Learned estimates of DFT results for materials that may not exist.

ScNi/N-terminated diamond(110) | ML-r2SCAN with HSE06 band edges (remark: this method failed a lab check) | n-SBH: 2.60 eV
W/AlN(10-10) | ML-r2SCAN with HSE06 band edges (remark: this method failed a lab check) | n-SBH: 2.67 eV
ScNi on Si(111), with segregated Bi | ML-r2SCAN with HSE06 band edges (remark: this method failed a lab check) | n-SBH: 0.22 eV
ScB2/ZnO(000-1) | ML-r2SCAN with HSE06 band edges (remark: this method failed a lab check) | n-SBH: -0.11 eV
ZrNi2Ga on AlGaN2(0001) | ML-r2SCAN with HSE06 band edges (remark: this method failed a lab check) | n-SBH: 1.38 eV
ScCo on InAs(001) | ML-r2SCAN with HSE06 band edges (remark: this method failed a lab check) | n-SBH: -0.62 eV
Rh2Si/SiGe(001) | ML-r2SCAN with HSE06 band edges (remark: this method failed a lab check) | n-SBH: 0.75 eV
ScCo2 on Ge(111) | ML-r2SCAN with HSE06 band edges (remark: this method failed a lab check) | n-SBH: 0.38 eV